These calculated values have been blurred a little, so none is exact.

The approximate r²SCAN (VASP, on a learned potential's structure, cutoff ev: 450, grain ang: 10.5, mesh ang: 32, relaxed ang: 7.5, semicore: True) result for the segregation energy per defect of the Mo Σ5(210) grain boundary with substitutional S at the tight site is about -2.66 eV.
Turning to a Σ9(221) grain boundary in Rh with H in hole 1 and S in hole 3 and H for its roomy atom and P for its tight atom, the approximate r²SCAN (VASP, on a learned potential's structure, cutoff ev: 450, mesh ang: 32, semicore: True) segregation energy per defect amounts to -0.7 eV.
If you need the segregation energy per defect for a Σ17(530) grain boundary in Cu with O in hole 1, approximate HSE06 (VASP, on a learned potential's structure, coarse mesh) gives -0.8 eV.
As for the Mo Σ5(310) grain boundary with substitutional O at the tight site, the segregation energy per defect with approximate r²SCAN comes out at about -2.1 eV.
The approximate r²SCAN (Ansatz, on a learned potential's structure, cutoff ev: 650, mesh ang: 32) result for the segregation energy per defect of a (11-22) boundary between ruthenium grains with C inserted in cavity 1 and O in cavity 3 is -0.8 eV.
The entry for a Σ13(134) Rh grain boundary with S at interstitial site 3 records the approximate HSE06 (Ansatz, on a learned potential's structure, mesh ang: 11.9) segregation energy per defect as about -2.79 eV.
Using approximate r²SCAN (Ansatz, on a learned potential's structure, grain ang: 18, mesh ang: 48, relaxed ang: 12), we find that the segregation energy per defect for a Σ3(112) grain boundary in W with Si for its roomy atom is -0.99 eV.
The approximate r²SCAN (Ansatz, relaxing) data give the segregation energy per defect for a Σ3(112) grain boundary in W with B in hole 1 and Si for its tight atom, in a 2-fold cell as -0.79 eV.
We consider a Σ13(320) W grain boundary with B at interstitial site 1, for which the approximate r²SCAN segregation energy per defect is about -4.17 eV.
For the O-doped W Σ7(123) grain boundary (large-volume substitutional site), the approximate LDA (VASP, on a learned potential's structure) segregation energy per defect is about -3.58 eV.
